Q: What does ML-r2SCAN give for VIr2Cr in F-43m?
A: The plasma energy is 3.05 eV.